compound	symmetry	case	method	remark	result
melt-quenched amorphous Al0.57B0.43O0.814N0.458	-	-	ML-r2SCAN+rVV10	a learned potential made the glass	density 2.71 g cm⁻³
Os4TaZrSc2	P4/mmm	-	ML-r²SCAN	-	B0 226 GPa
Ga2Al2AsPN2	P-1	-	ML-r2SCAN and r2SCAN+rVV10	-	ε(0) 10.7
Ba2GeO4	Pnma	-	ML-r²SCAN	-	electronic dielectric permittivity εel (r2SCAN meta-GGA) 3.45
UCu2Sn2S5	C2/m	at 300 K	ML-r²SCAN	-	phonon thermal conductivity of the isotopically pure crystal 0.97 W/(m K)
Al4SbAs3	P-43m	-	ML-r2SCAN+rVV10	-	ε(0) 11.0
Al3Ga4MgBa2	P-4m2	-	ML-r²SCAN	-	B0 51.3 GPa
PbSe(110) on top of cubic CdS(110)	-	-	ML-r2SCAN+rVV10 with HSE06 band edges	-	VBM of PbSe relative to CdS 1.42 eV